Estimates only: a machine-learned model predicted what each named method would give, and no value below is a calculation or measurement. Some random noise has been added.

Estimated r²SCAN+rVV10 puts the work of separation for an overlayer of Ag(111) on Zr-ended aluminium diboride-structured ZrB2(0001) with Cl at a coverage of 0.44 ML at the buried interface (remark: this method has passed no lab check, and failed one on pairs that react) at about 0.8 J m⁻².
Within estimated HSE06, the complex binding energy (isolated defects minus complex) for neutral defects for a Sc<sub>Al</sub>-Co<sub>i</sub> pair in zinc blende AlAs (F-43m) comes to 0.6 eV.
Applied to an interface between Cd and Si(001) containing the Au_i defect (remark: an idealized interface), estimated r2SCAN gives the bulk-to-interface transfer energy (dopant energy at the best interface site minus that in the semiconductor) as -2.67 eV.
For reference, the estimated r2SCAN segregation energy (energy change on moving the dopant from inside the semiconductor to its most stable interface site) for a single Ti interstitial at the interface between Tl and Si(001) (remark: an idealized interface) is -0.6 eV.
Using estimated HSE06, we find that the pair binding energy for neutral pair from neutral constituents (> 0 is attractive) for Br on Te's site next to Si on Zn's site in ZnTe (F-43m) is 0.26 eV.
System: the interface between Au(001) and rock salt-structured MgO(001) containing Mn at a coverage of 0.50 ML (remark: not checked against measurements); functional: estimated r2SCAN; work of separation after relaxation: 1.1 J m⁻².
With exchange and correlation described by estimated r²SCAN+rVV10, the relaxed separation work for Zn(0001)/CrB-structured NbB(111) with 2.4e14 atoms/cm² of Cl between film and substrate (remark: this method has passed no lab check, and failed one on pairs that react) is about 1.72 J m⁻².
